Calculated results with some random noise added

Within approximate HSE06, F substituting for O paired with an O vacancy in α-Al2O3 is found to have a +2/+1 level relative to the VBM of 3.44 eV.
N at an O site next to Zn on the Ga site in InGaZnO4 (P2/m) (an ordered alloy) was studied in approximate HSE06, where its binding energy (positive if they attract) (N_O(-1) + Zn_Ga(-1) → N_O–Zn_Ga(-2)) equals -0.81 eV.
A single Fe atom replacing Ga in the first coordination shell of one Zr atom in place of a host Ga atom in beta-Ga2O3 (C2/m) was studied in approximate HSE06, where its +1/0 level, VBM-referenced equals 2.88 eV.
A nearest-neighbor pair of germanium at a silicon site and boron replacing a silicon atom in α-quartz SiO2 was studied in approximate HSE06, where its binding energy (positive if they attract) (B_Si(+1) + Ge_Si(0) → B_Si–Ge_Si(+1)) equals 0.35 eV.
Within approximate HSE06, the Mg interstitial [+2] in HfZrO4 (Pc) (ordered ferroelectric) is found to have a migration barrier (along [1 0 0]) of 2.54 eV.
Within approximate HSE06, C on N's site next to interstitial F in wurtzite GaN (P63mc) (remark: C_N–F_i can rearrange into a lower defect; F_i can rearrange into a lower defect) is found to have a binding energy, neutral complex from neutral partners of 1.42 eV.
A complex of the B-on-Si substitution and P on the Ge sublattice at nearest-neighbour separation in zinc-blende SiGe (F-43m) (an ordered alloy) was studied in approximate HSE06 (remark: B_Si–P_Ge(0) can rearrange into a lower defect; B_Si(-1) can rearrange into a lower defect), where its binding energy associated with B_Si(-1) + P_Ge(+1) → B_Si–P_Ge(0) equals 0.33 eV.
Within approximate HSE06, a nearest-neighbor pair of a F interstitial and interstitial F in bixbyite In2O3 (remark: F_i–F_i can rearrange into a lower defect; F_i can rearrange into a lower defect) is found to have a binding energy associated with F_i(-1) + F_i(0) → F_i–F_i(-1) of -0.21 eV.
An empty Be lattice site in the first coordination shell of the Li_Be substitutional defect in wurtzite BeO (P63mc) was studied in approximate HSE06 (remark: Li_Be–v_Be can rearrange into a lower defect), where its binding energy (attraction positive) for Li_Be(-1) + v_Be(+1) → Li_Be–v_Be(0) equals 0.42 eV.
Within approximate HSE06, Al in place of one Hf atom paired with a Sr_Hf substitution in o-HfO2 (Pca21) (remark: the host may rearrange around Al_Hf–Sr_Hf(0)) is found to have a binding energy, neutral complex from neutral partners of 1.52 eV.
The Al_Zn–V_Zn complex in the -1 charge state in ZnO (wurtzite) was studied in approximate HSE06, where its migration barrier (within the (0 0 1) plane) equals 1.95 eV.
Within approximate HSE06, a complex of a gallium atom occupying a tin site and a vacant oxygen site in alpha-SnO is found to have a binding energy (attraction positive) for Ga_Sn(-1) + v_O(0) → Ga_Sn–v_O(-1) of 0.17 eV.
Within approximate HSE06, Al on Mg's site next to F on O's site in MgO (Fm-3m) is found to have a thermodynamic +2/0 level above the valence band of 6.6 eV.
Within approximate HSE06, interstitial lithium beside gold substituting for silicon in silicon is found to have a ε(+1/0) − E_V of -0.18 eV.
Within approximate HSE06, Li in place of one Al atom paired with a H_i interstitial in wurtzite AlN is found to have a transition level above valence band (0/-1) of 1.4 eV.
The Ge-on-La substitution directly beside the V_O defect in hexagonal La2O3 was studied in approximate HSE06, where its E(+1/-1) − E_VBM equals 4.65 eV.
N on O's site next to Y on Ge's site in quartz-type GeO2 was studied in approximate HSE06 (remark: N_O–Y_Ge can rearrange into a lower defect; the host may rearrange around N_O–Y_Ge(+2); the host may rearrange around N_O(+2); Y_Ge can rearrange into a lower defect), where its pair binding energy at total charge +2 equals 3.5 eV.
Within approximate HSE06, the He interstitial, q = 0 in rutile SnO2 is found to have a long-range migration barrier (along [0 0 1]) of 0.54 eV.
Within approximate HSE06, substitutional B on the Si sublattice next to Ge at a Si site in beta-Si3N4 (P63/m) is found to have a fixed-charge binding energy for B_Si(0) + Ge_Si(0) → B_Si–Ge_Si(0) of 0.02 eV.
The N_B substitutional defect and O substituting for N side by side in h-BN (P63/mmc) was studied in approximate HSE06 (remark: the host may rearrange around N_B(-1)), where its complex binding energy, N_B(-1) + O_N(0) → N_B–O_N(-1) equals 4.49 eV.
Within approximate HSE06, substitutional N on the C site directly beside one Cl atom in place of a host C atom in 4H-SiC is found to have a fixed-charge binding energy (q = 0) of 0.15 eV.
Within approximate HSE06, Al occupying one Ti site next to a single Nb atom replacing Ti in rutile (TiO2) (remark: sensitive to the host's soft mode) is found to have a distance of the +2/+1 level below the conduction band of 3.02 eV.
Within approximate HSE06, the Nb_Mo-P_S pair in 2H-MoS2 is found to have a binding energy (positive if they attract) (Nb_Mo(-1) + P_S(-1) → Nb_Mo–P_S(-2)) of -0.96 eV.
Zinc replacing a gallium atom paired with a gallium vacancy in cubic GaP was studied in approximate HSE06 (remark: Zn_Ga–v_Ga(-1) can rearrange into a lower defect; the host may rearrange around Zn_Ga–v_Ga(-1); the host may rearrange around Zn_Ga–v_Ga(-2); Zn_Ga–v_Ga can rearrange into a lower defect), where its transition level above valence band (-1/-2) equals 0.77 eV.